Estimates, from a fitted model

Table. ML-estimated band gap [electron volts].
Tl$_{5.64}$Cs$_{0.36}$SeI$_4$ is 2.00
RbYbV$_4$O$_{12}$ is 2.55
RbIn$_{0.2}$Yb$_{0.8}$Te$_3$O$_8$ is 2.85
Zn$_{0.407}$Mn$_{0.693}$Ga$_{1.8}$Si$_{0.1}$O$_4$ is 3.71
Nd$_{1.7}$La$_{0.3}$Hf$_2$O$_7$ is 5.06
K$_2$Sn$_3$Hg$_2$Se$_6$S$_2$ is 1.99
Eu$_{0.3}$Sr$_{0.7}$Lu$_2$Se$_4$ is 1.92
GaH$_6$ClO$_4$ [C2/c] is 6.05
Tl0.4Na1.6CuSbS3 is 1.55
Cs$_{0.94}$Rb$_{0.06}$BF$_4$ is 10.42
ordered LaBr$_{0.75}$I$_{0.25}$O is 5.09
Cs2ZnTe2 is 3.12
SmFe0.29Co0.71O3 is 1.29
KSnZrP$_3$O$_{12}$ is 4.89
TeMo$_3$S$_7$Br$_6$ is 1.56
In0.75Al0.25As is 0.95